Compound; Space group; Functional; Hole Frohlich coupling
Cl2HK3O6PdS2; Cmc2_1; ML-DFT-r2SCAN; 13.4
Mg3Se2S; Cc; ML-r²SCAN+rVV10 and r²SCAN; 1.94
Al2F18GaLi3Na6; P2_1/m; ML-DFT-r2SCAN; 25.8
gallium(III) chloride (GaCl3); C2/m; ML-r²SCAN+rVV10 and r²SCAN; 5.7
F10SrZr2; C2/c; ML-DFT-r2SCAN; 23.2
MnRhSiZr; F-43m; ML-DFT-r2SCAN; 0.232
BaC2F6O6P2; C2/c; ML-r²SCAN+rVV10 and r²SCAN; 14.6
ordered AgInSe1.5S0.5; C2; ML-r²SCAN+rVV10 and r²SCAN; 0.58
Cs3SbTe4; Pnma; ML-r²SCAN+rVV10 and r²SCAN; 3.18
ordered Mg0.5Hg0.5Sb2Se4; C2/m; ML-DFT-r2SCAN; 1.13
Ba2CaO3S2Sn2; Pca2_1; ML-DFT-r2SCAN; 2.47
HfO4Se; P-1; ML-r²SCAN+rVV10 and r²SCAN; 4.1
Ge2HfS6; R3; ML-r²SCAN+rVV10 and r²SCAN; 1.57
O4Rb3Sb; Pnma; ML-r²SCAN+rVV10 and r²SCAN; 14.4
Bi2CdO4; P21/c; ML-r²SCAN+rVV10 and r²SCAN; 4.0
Ag2MgSSiTe3; Cm; ML-r²SCAN+rVV10 and r²SCAN; 0.59
Ge7ZrO16; P1; ML-DFT-r2SCAN; 8.4
Cs2NaS4Ta; Fddd; ML-r²SCAN+rVV10 and r²SCAN; 5.9
Ba2Sc2Se5; P-3m1; ML-DFT-r2SCAN; 1.67
Ag2CaGeS4; I222; ML-DFT-r2SCAN; 1.43
Ba3O14SeV2Zn3; P-1; ML-DFT-r2SCAN; 10.4
Au2BaS6Te2; P-1; ML-r²SCAN+rVV10 and r²SCAN; 2.03
Cu2Ge2S3Se2Sn2Te2; C2; ML-DFT-r2SCAN; 0.65
Hg2O6TeTl2; C2/m; ML-DFT-r2SCAN; 2.85
F2Ge4O9Sr2; C2/m; ML-DFT-r2SCAN; 8.4
ordered W0.75Mo0.25S2; P-6m2; ML-r²SCAN+rVV10 and r²SCAN; 0.0073
Sr3CaSe7; Imm2; ML-r²SCAN+rVV10 and r²SCAN; 1.99
Ag2As2BaMg; P-3m1; ML-r²SCAN+rVV10 and r²SCAN; 0.47
GeS2Se2Sr2; P2_1/m; ML-r²SCAN+rVV10 and r²SCAN; 2.68
ordered Sc2Se1.5S1.5; Pmc2_1; ML-r²SCAN+rVV10 and r²SCAN; 1.06
Dy2SiTe5; Pbam; ML-DFT-r2SCAN; 0.68
Ge2La6MgS14; P3; ML-DFT-r2SCAN; 2.12